Surrogate-model predictions

Q: What does ML-predicted HSE give for Ag on Al's site next to C on As's site in zinc-blende AlAs (space group F-43m) (remark: shallow levels aren't counted)?
A: The double acceptor level (2−/−) below E_c is 1.2 eV.

Q: What does surrogate HSE give for Au on Si's site next to B on C's site in 4H-SiC (space group P63mc) (remark: shallow levels aren't counted)?
A: The triple acceptor level (3−/2−) below E_c is 0.21 eV.

Task: estimate the ML-predicted HSE result for the (C_N + Hf_Ga) complex in gallium nitride (remark: shallow levels aren't counted).
Answer: donor level (0/+) below E_c 2.88 eV

Task: estimate the ML-predicted HSE result for B on Ga's site next to interstitial N in zinc-blende GaAs (space group F-43m) (remark: shallow levels aren't counted).
Answer: donor level (0/+) below E_c 1.1 eV

Task: estimate the ML-estimated HSE result for the (Ag_Cu + Mn_Cu) complex in cuprous oxide (space group Pn-3m) (remark: shallow levels aren't counted).
Answer: double donor level (+/2+) below E_c 1.73 eV

Task: estimate the ML-predicted HSE result for Ca on Mo's site next to Sn on Mo's site in 2H-MoS2 (space group P63/mmc) (remark: shallow levels aren't counted).
Answer: acceptor level (−/0) below E_c 1.14 eV

Task: estimate the estimated HSE result for the (Cd_Zr + Hf_Zr) complex in monoclinic zirconia (space group P2_1/c) (remark: shallow levels aren't counted).
Answer: transition level (2−/0) below E_c 4.05 eV

Task: estimate the ML-estimated HSE result for the (C_Sr + Fe_i) complex in antiferrodistortive strontium titanate (remark: shallow levels aren't counted).
Answer: transition level (3+/4+) below E_c 1.71 eV

Q: What does estimated HSE give for the (Mg_Al + W_Al) complex in aluminum nitride (remark: shallow levels aren't counted)?
A: The double donor level (+/2+) below E_c is 3.54 eV.

Task: estimate the ML-estimated HSE result for the (H_i + Ni_i) complex in gallium phosphide (remark: shallow levels aren't counted).
Answer: transition level (−/+) below E_c 1.02 eV

Q: What does surrogate HSE give for Ti substituting for Hf paired with interstitial vanadium in monoclinic hafnium oxide (remark: shallow levels aren't counted)?
A: The triple donor level (2+/3+) below E_c is 3.19 eV.

Task: estimate the ML-HSE result for the (Ca_In + F_O) complex in bixbyite indium oxide (space group Ia-3) (remark: shallow levels aren't counted).
Answer: donor level (0/+) below E_c 2.27 eV

Q: What does surrogate HSE give for the (Sb_Si + Se_Si) complex in silicon (remark: shallow levels aren't counted)?
A: The donor level (0/+) below E_c is 0.12 eV.

Task: estimate the estimated HSE result for the (P_O + V_Al) complex in α-alumina (remark: shallow levels aren't counted).
Answer: double acceptor level (2−/−) below E_c 4.62 eV

Task: estimate the surrogate HSE result for Hf on Sc's site next to a vacancy of O in cubic Sc2O3 (space group Ia-3) (remark: shallow levels aren't counted).
Answer: double donor level (+/2+) below E_c 1.92 eV

Task: estimate the estimated HSE result for the (Y_Zn + Zr_Zn) complex in zinc-blende ZnS (space group F-43m) (remark: shallow levels aren't counted).
Answer: transition level (+/3+) below E_c 1.55 eV